Estimated by a model fitted to DFT

| crystal | symmetry | system | functional | result |
|---|---|---|---|---|
| bixbyite In2O3 | Ia-3 | Ca on In's site next to a vacancy of O | estimated HSE06 | E_bind (neutral pair from neutral constituents, energy released on pairing) 2.93 eV |
| zinc-blende SiGe | F-43m | As on Ge's site next to Cr on Si's site, an ordered alloy | ML-estimated HSE06 | E_bind (neutral pair from neutral constituents, energy released on pairing) 0.95 eV |
| zinc-blende GaSb | - | Sr(Ga)–Si(Sb) pair | ML-HSE06 | E_bind (neutral pair from neutral constituents, energy released on pairing) 0.17 eV |
| alpha-quartz GeO2 | P3121 | Cl on O's site next to S on O's site | ML-predicted HSE06 | E_bind ((Cl(O)–S(O))²⁺ formed from Cl(O)⁺ + S(O)⁺, energy released on pairing) -0.3 eV |
| alpha-OSn | P4/nmm | Y(Sn)–Sc(Sn) pair | ML-estimated HSE06 | E_bind ((Sc(Sn)–Y(Sn))²⁺ formed from Sc(Sn)⁺ + Y(Sn)⁺, energy released on pairing) -0.13 eV |
| monoclinic HfO₂ | - | Si(Hf)–Na(Hf) pair | ML-HSE06 | E_bind ((Na(Hf)–Si(Hf))⁺ formed from Na(Hf)⁺ + Si(Hf)⁰, energy released on pairing) 1.44 eV |
| wurtzite GaN | P63mc | C on Ga's site next to Sr on Ga's site | ML-HSE06 | E_bind ((C(Ga)–Sr(Ga))⁺ formed from C(Ga)⁺ + Sr(Ga)⁰, energy released on pairing) 1.56 eV |
| monoclinic Ga₂O₃ | - | Nᵢ–Cl(O) pair | surrogate HSE06 | E_bind (Fermi energy at mid-gap, energy released on pairing) -0.48 eV |
| alpha-Ge | - | Oᵢ–Y(Ge) pair | ML-HSE06 | E_bind (neutral pair from neutral constituents, energy released on pairing) 0.42 eV |
| hexagonal La2O3 | P-3m1 | P on O's site next to Si on La's site | estimated HSE06 | E_bind ((P(O)–Si(La))⁴⁺ formed from P(O)³⁺ + Si(La)⁺, energy released on pairing) 1.57 eV |
| tungstenite (S₂W) | P6₃/mmc | Sr(W)–Sr(W) pair | estimated HSE06 | E_bind (neutral pair from neutral constituents, energy released on pairing) 2.18 eV |
| 2H-Se₂W | - | Kᵢ–Nb(W) pair | surrogate HSE06 | E_bind ((Nb(W)–Kᵢ)⁰ formed from Nb(W)⁻ + Kᵢ⁺, energy released on pairing) 0.39 eV |
| wurtzite OZn | P6₃mc | Niᵢ–F(O) pair | ML-estimated HSE06 | E_bind ((F(O)–Niᵢ)³⁺ formed from F(O)⁺ + Niᵢ²⁺, energy released on pairing) -1.21 eV |
| 2H-MoS2 | P63/mmc | Re on Mo's site next to W on Mo's site | estimated HSE06 | E_bind ((Re(Mo)–W(Mo))⁰ formed from Re(Mo)⁰ + W(Mo)⁰, energy released on pairing) -0.17 eV |
| cubic GaP | - | Ti(Ga)–Hf(Ga) pair | estimated HSE06 | E_bind ((Hf(Ga)–Ti(Ga))⁺ formed from Hf(Ga)⁺ + Ti(Ga)⁰, energy released on pairing) 0.11 eV |
| HfO₄Zr | Pc | S(O)–Na(Zr) pair, ordered mixed crystal | estimated HSE06 | E_bind (neutral pair from neutral constituents, energy released on pairing) 3.94 eV |
| quartz (O₂Si) | P3₂21 | Oᵢ–Re(Si) pair | surrogate HSE06 | E_bind ((Re(Si)–Oᵢ)⁺ formed from Re(Si)⁺ + Oᵢ⁰, energy released on pairing) 2.88 eV |
| zinc-blende AsGa | - | Liᵢ–Cuᵢ pair | ML-HSE06 | E_bind ((Cuᵢ–Liᵢ)⁰ formed from Cuᵢ⁻ + Liᵢ⁺, energy released on pairing) 0.65 eV |
| monoclinic O₂Zr | - | vanadium at an interstitial site next to I substituting for O | ML-predicted HSE06 | E_bind ((I(O)–vanadiumᵢ)⁺ formed from I(O)⁺ + vanadiumᵢ⁰, energy released on pairing) 0.4 eV |
| zircon-type HfO₄Si | - | Fᵢ–Cd(Si) pair | ML-estimated HSE06 | E_bind ((Cd(Si)–Fᵢ)⁺ formed from Cd(Si)⁰ + Fᵢ⁺, energy released on pairing) 1.12 eV |
| N₂OSi₂ | Cmc2₁ | In(Si)–F(O) pair | ML-estimated HSE06 | E_bind ((F(O)–In(Si))⁰ formed from F(O)⁺ + In(Si)⁻, energy released on pairing) 1.74 eV |
| 4H-SiC | P63mc | Mg on Si's site next to Zn on Si's site | surrogate HSE06 | E_bind (Fermi energy at mid-gap, energy released on pairing) -0.91 eV |
| corundum (Al₂O₃) | - | Na(Al)–La(Al) pair | estimated HSE06 | E_bind ((La(Al)–Na(Al))⁺ formed from La(Al)⁺ + Na(Al)⁰, energy released on pairing) 1.2 eV |
| anatase TiO2 | I41/amd | interstitial H next to interstitial K | ML-HSE06 | E_bind (neutral pair from neutral constituents, energy released on pairing) -0.04 eV |